Surrogate-model predictions for known or invented materials.

| formula | theory | interface energy [J/m²] |
|---|---|---|
| ZrNi2Si2/Si(111) | ML-DFT-r2SCAN | 1.04 |